Estimated by a model fitted to DFT

corundum (Al2O3), sulfur–vacancy complex (S(O)–V(Al)) / ML-predicted HSE06 / binding energy Eb for neutral defects (> 0 is attractive) 5.05 eV